A fitted model's guesses for materials that may not exist (not calculations):

When 1L-BiOCl supported on TiSe<sub>2</sub> is calculated with ML-r2SCAN+rVV10 with HSE06 band edges (remark: this method failed a lab check), the Schottky barrier to the conduction band is 0.79 eV. When 1L-Bi<sub>2</sub>Te<sub>3</sub> supported on Sb (01-12) is calculated with ML-r2SCAN+rVV10 with HSE06 band edges (remark: this method failed a lab check), the Schottky barrier to the conduction band is -0.62 eV. When 1L-GaSe supported on As (0001) is calculated with ML-r2SCAN+rVV10 with HSE06 band edges (remark: this method failed a lab check), the Schottky barrier to the conduction band is 0.97 eV. We ran ML-r2SCAN+rVV10 with HSE06 band edges on 1L-SnSe<sub>2</sub> supported on NiSi<sub>2</sub> (111) (remark: this method failed a lab check) and found that its Schottky barrier to the conduction band is 0.02 eV. We ran ML-r2SCAN+rVV10 with HSE06 band edges on monolayer InSe on IrO2(110) (remark: this method failed a lab check) and found that its Schottky barrier to the conduction band is 0.96 eV. We ran ML-r2SCAN+rVV10 with HSE06 band edges on 1L-PtS<sub>2</sub> supported on AuAl<sub>2</sub> (111) (remark: this method failed a lab check) and found that its Schottky barrier to the conduction band is 1.02 eV. We ran ML-r2SCAN+rVV10 with HSE06 band edges on 1L-SnSe supported on Pb (111) (remark: this method failed a lab check) and found that its Schottky barrier to the conduction band is 0.59 eV. When monolayer MoSSe (Se side down) on Ca2N is calculated with ML-r2SCAN+rVV10 with HSE06 band edges (remark: this method failed a lab check), the Schottky barrier to the conduction band is 0.44 eV. When monolayer phosphorene on Cu(100) is calculated with ML-r2SCAN+rVV10 with HSE06 band edges (remark: this method failed a lab check), the Schottky barrier to the conduction band is 0.42 eV. We ran ML-r2SCAN+rVV10 with HSE06 band edges on 1L-MoSSe (Se side down) supported on Ni (111) (remark: this method failed a lab check) and found that its Schottky barrier to the conduction band is 0.92 eV. When 1L-MoSe<sub>2</sub> supported on Fe (110) is calculated with ML-r2SCAN+rVV10 with HSE06 band edges (remark: this method failed a lab check), the Schottky barrier to the conduction band is 0.79 eV. When 1L-Sb<sub>2</sub>Te<sub>3</sub> supported on As (01-12) is calculated with ML-r2SCAN+rVV10 with HSE06 band edges (remark: this method failed a lab check), the Schottky barrier to the conduction band is -0.04 eV. When 1L-MoSSe (S side down) supported on NbSe<sub>2</sub> is calculated with ML-r2SCAN+rVV10 with HSE06 band edges (remark: this method failed a lab check), the Schottky barrier to the conduction band is 1.18 eV. We ran ML-r2SCAN+rVV10 with HSE06 band edges on 1L-ZrS<sub>2</sub> supported on PtTe (remark: this method failed a lab check) and found that its Schottky barrier to the conduction band is 0.29 eV. We ran ML-r2SCAN+rVV10 with HSE06 band edges on 1L-BiOBr supported on PtTe (remark: this method failed a lab check) and found that its Schottky barrier to the conduction band is -0.04 eV. When 1L-ZrNCl supported on Cu (110) is calculated with ML-r2SCAN+rVV10 with HSE06 band edges (remark: this method failed a lab check), the Schottky barrier to the conduction band is 0.05 eV.